ML estimates for known or invented materials (not first-principles results).

With ML-r2SCAN on a learned potential's paths, we obtain for migration of the sulfur vacancy in C$_{13}$H$_{17}$NOS (P$\bar{1}$, #2) (ion charge: 2, path: the easiest) a migration barrier of 1.0 eV.
Calculations on PbK$_{2}$Cl$_{4}$ (I$\bar{4}$2d, #122) with ML-DFT (r2SCAN) yield a formation energy of -1.9 eV per atom.
Calculations on the (001) surface of ScZr14Ta (Amm2) with ML-DFT (r2SCAN) yield a surface energy of 1.7 J/m².
With ML-G0W0 with spin-orbit coupling, we obtain for UAgCsSe$_{3}$ (Cmc2$_{1}$, #36) an estimated band gap of 1.5 eV.
Calculations on Ce$_{3}$P$_{4}$O$_{16}$ (P1, #1) with ML-r2SCAN+U yield a shear modulus of 36 GPa.
Calculations on Pd2SnBi (R3m) with ML-DFT (r2SCAN) yield a formation energy of -0.4 eV per atom.
With ML-r2SCAN+rVV10, we obtain for NaPb2SCl3 (R-3m) a mean lattice thermal conductivity with one isotope of each element at 300 K by the Boltzmann equation in r2SCAN of 1.0 W/(m K).
Calculations on Ir(001) bonded to NaTaO$_{3}$(001) with ML-r2SCAN+rVV10 with HSE06 band edges yield an electron barrier of 0.8 eV.
Calculations on SrHCl(001) on Si(110) with ML-r2SCAN+rVV10 (remark: this method failed a lab check) yield a work of separation of 0.2 J/m².
Calculations on Th2Sn4GeSbW3 (C2/m, no. 12) with ML-r2SCAN, quasi-harmonic to first order yield a mean linear thermal expansion at 300 K by r2SCAN of 9 10⁻⁶/K.
With ML-DFT (r2SCAN), we obtain for IrNiB (Pmmm, #47) a formation energy of -0.2 eV per atom.
With ML-DFT (r2SCAN), we obtain for ScSrKBr$_{6}$ (P$\bar{3}$1c, #163) (temperature: 300) a mean lattice thermal conductivity with one isotope of each element at 300 K by the Boltzmann equation in r2SCAN of 0.4 W/(m K).
With ML-r2SCAN and r2SCAN+rVV10, we obtain for SnPbS$_{2}$ (Pmn2$_{1}$, #31) a static dielectric constant of 36.
Calculations on InCu$_{6}$O$_{8}$(331) (Fm$\bar{3}$m, #225) with ML-DFT (r2SCAN) yield a surface energy of 1.0 J/m².
With ML-DFT (r2SCAN), we obtain for a neutral vacant titanium site in Mo$_{3}$Ti$_{2}$ (P4/nmm, #129) (Ti-rich) a formation energy of 3.0 eV.
Calculations on Sr$_{30}$TeS$_{3}$O$_{35}$(331) (Fm$\bar{3}$m, #225) (from the bulk band edges) with ML-DFT (r2SCAN) yield an ionization energy of 3.3 eV.
With ML-r2SCAN+rVV10 with HSE06 band edges, we obtain for Sb(0001)/Si$_{2}$CN$_{4}$(100) (remark: this method failed a lab check) an electron barrier of 3.2 eV.
With ML-r2SCAN with hybrid band edges, we obtain for the 4H-SiC–a-B$_{0.8}$N$_{0.2}$O$_{1.8}$ interface (remark: a learned potential made the glass; this method failed a lab check) an electron barrier of 2.7 eV.
Calculations on the Co$_{3}$O$_{4}$(100)/RbAu(110) heterojunction with ML-r2SCAN+rVV10 with HSE06 band edges yield a valence offset (film less substrate) of -1.9 eV.
Calculations on Ga$_{2}$AgLiS$_{4}$ (I$\bar{4}$, #82) with ML-hybrid DFT (HSE06) yield an estimated band gap of 3.2 eV.
Calculations on InAs0.1875P0.75Sb0.0625/Hg0.1875Zn0.8125Se0.875Te0.125 on InP(110) with ML-HSE06 with spin–orbit coupling (remark: this method failed a lab check) yield an electron barrier from the first layer into the second of 0.0 eV.
With ML-DFT (r2SCAN), we obtain for Sn$_{3}$Sr$_{4}$LiS$_{8}$ (R$\bar{3}$m, #166) a phonon-limited resistivity at 300 K of 123 μΩ cm.
With ML-DFT (r2SCAN), we obtain for Ga$_{12}$PdSc$_{4}$ (Im$\bar{3}$m, #229) a plasma frequency of 3.4 eV.
With ML-r2SCAN+rVV10 with HSE06 band edges, we obtain for the Pt$_{3}$Sn(111)/1L MoTe$_{2}$ junction (remark: this method failed a lab check) an electron barrier of 0.7 eV.